Estimates for ideal, clean interfaces

Crystal	Method	Remark	Work of separation [J/m²]
Rb2Se(110) (Fm-3m) on a CrSBr(001) (Pmmn) substrate	estimated r2SCAN+rVV10	-	0.27
CaAgAs(10-10) (P-62m) on a SrS(100) (Fm-3m) substrate	estimated r2SCAN+rVV10	-	0.79
Sn(100) in contact with scheelite-structured HfGeO4(112)	estimated r2SCAN+rVV10	this method failed a lab check: a work of adhesion's change between two substrates	1.09
P42/mnm SnO2(110) on R-3m RbLaSe2(10-14)	estimated r2SCAN+rVV10	-	0.82
Hf3Ge2(110) (P4/mbm) on a ZrS(001) (P4/nmm) substrate	estimated r2SCAN+rVV10	-	1.74
Pb(110) (Fm-3m) on a Zn(0001) (P63/mmc) substrate	estimated r2SCAN+rVV10	-	0.94
Pt(001) in contact with Al-terminated 211 MAX-structured Ti2AlC(0001)	estimated r2SCAN+rVV10	this method has passed no lab check, and failed one on pairs that react	5.72
TiAl(101) (P4/mmm) on a Zr3O(10-11) (R-3c) substrate	estimated r2SCAN+rVV10	-	2.93